Learned estimates of DFT results for real and hypothetical materials (not first-principles results):

Calculations on Mn4AlSnGe (I4/mmm) with ML-DFT (r2SCAN) yield a stiffness matrix element C13 of 44 GPa. With ML-DFT (r2SCAN), we obtain for Fe3V2F3 (Pmmm, no. 47) a stiffness matrix element C13 of 61 GPa. With ML-r2SCAN+U, we obtain for MoV2NiO9 (C2/c, no. 15) a stiffness matrix element C13 of 38 GPa. With ML-DFT (r2SCAN), we obtain for MnEuP (Pnma, no. 62) a stiffness matrix element C13 of 34 GPa. Calculations on WRuPd2 (P4/mmm) with ML-DFT (r2SCAN) yield a stiffness matrix element C13 of 202 GPa. With ML-DFT (r2SCAN), we obtain for Ga4Ni2MgSc (Amm2, no. 38) a stiffness matrix element C13 of 65 GPa. With ML-DFT (r2SCAN), we obtain for Pt2BaAs (Cmcm, no. 63) a stiffness matrix element C13 of 70 GPa. Calculations on Ga2RuCa2 (C2/m, no. 12) with ML-DFT (r2SCAN) yield a stiffness matrix element C13 of 35 GPa. With ML-DFT (r2SCAN), we obtain for IrPd3Sc4 (R-3m, no. 166) a stiffness matrix element C13 of 100 GPa. Calculations on Ir6ZnAs4 (P-6m2, no. 187) with ML-DFT (r2SCAN) yield a stiffness matrix element C13 of 171 GPa. Calculations on CdTlAl4Sr7P8 (Cmcm, no. 63) with ML-DFT (r2SCAN) yield a stiffness matrix element C13 of 29 GPa. With ML-DFT (r2SCAN), we obtain for TiHf2N3 (P-3m1, no. 164) a stiffness matrix element C13 of 179 GPa. Calculations on Ba3Rh2PdSn3 (P-62m) with ML-DFT (r2SCAN) yield a stiffness matrix element C13 of 42 GPa. With ML-DFT (r2SCAN), we obtain for Cd2InSi4Ag39Pt9 (R-3m, no. 166) a stiffness matrix element C13 of 86 GPa. Calculations on HfCuAl2 (Cmcm) with ML-DFT (r2SCAN) yield a stiffness matrix element C13 of 94 GPa. Calculations on U2SiTe3 (Imm2) with ML-r2SCAN+rVV10 yield a stiffness matrix element C13 of 37 GPa. With ML-DFT (r2SCAN), we obtain for CaBa3O4 (Cmmm, no. 65) a stiffness matrix element C13 of 56 GPa. With ML-DFT (r2SCAN), we obtain for Ir4Pd3V (C2/m, no. 12) a stiffness matrix element C13 of 190 GPa. Calculations on Bi2Sc4AsSe (P2/m, no. 10) with ML-r2SCAN+rVV10 yield a stiffness matrix element C13 of 55 GPa. With ML-DFT (r2SCAN), we obtain for Au3Pd (Cmce, no. 64) a stiffness matrix element C13 of 145 GPa. Calculations on Au3In3HfCe (Pmmn, no. 59) with ML-DFT (r2SCAN) yield a stiffness matrix element C13 of 72 GPa. With ML-DFT (r2SCAN), we obtain for Sc9CaSr4Ge2O16 (P21/c, no. 14) a stiffness matrix element C13 of 69 GPa. Calculations on Zn3PdSr4 (Pmm2, no. 25) with ML-DFT (r2SCAN) yield a stiffness matrix element C13 of 22 GPa. With ML-DFT (r2SCAN), we obtain for Sr6Cd2In2Ga6Co3 (P1) a stiffness matrix element C13 of 23 GPa.